Machine-learning estimates for known or invented materials (not calculations):

Fe and Te on each other's sites in LaFeTe (Pnma) (charge: 0) was studied in ML-r2SCAN+rVV10, where its site-exchange energy for two neighboring atoms equals 2.9 eV.
Ge/Sn site exchange in SnGeSi$_4$ (R$\bar{3}$m) (charge: 0) was studied in ML-r2SCAN, where its site-exchange energy for two neighboring atoms equals -0.3 eV.
Ru/Ga site exchange in Li$_2$Ru$_4$Ga$_3$ (I4/mmm) (charge: 0) was studied in ML-r2SCAN, where its site-exchange energy for two neighboring atoms equals 0.4 eV.
Within ML-r2SCAN, Te/Sb site exchange in Ti$_5$TeSb$_3$ (P6$_3$/mcm) (charge: 0) is found to have a site-exchange energy for two neighboring atoms of 0.5 eV.
Bi/Er site exchange in Y$_3$ErBi$_4$Te$_{12}$ (Imm2) (charge: 0) was studied in ML-r2SCAN+rVV10, where its site-exchange energy for two neighboring atoms equals -0.1 eV.
Within ML-r2SCAN, In/S site exchange in ScIn$_4$Ga$_3$Sn$_2$S$_{14}$ (C2/m) (charge: 0) is found to have a site-exchange energy for two neighboring atoms of 3.4 eV.
Si/Co site exchange in FeCo$_2$Si$_3$ (P2$_1$2$_1$2$_1$) (charge: 0) was studied in ML-r2SCAN, where its site-exchange energy for two neighboring atoms equals 2.8 eV.
Within ML-r2SCAN, Al and Sn on each other's sites in Al3SnCo (Pm-3m) (charge: 0) is found to have a site-exchange energy for two neighboring atoms of 0.7 eV.
As and In on each other's sites in In2AsP (P-4m2) (charge: 0) was studied in ML-r2SCAN+rVV10, where its site-exchange energy for two neighboring atoms equals 3.1 eV.
Cr/Mo site exchange in Cr$_3$Mo (Pm$\bar{3}$n) (charge: 0) was studied in ML-r2SCAN, where its site-exchange energy for two neighboring atoms equals 0.6 eV.
Nb/Ge site exchange in Nb$_5$Ge$_3$C (P6$_3$/mcm) (charge: 0) was studied in ML-r2SCAN, where its site-exchange energy for two neighboring atoms equals 4.0 eV.
Si and Cr on each other's sites in VCr3Si3 (P21/c) (charge: 0) was studied in ML-r2SCAN, where its site-exchange energy for two neighboring atoms equals 2.2 eV.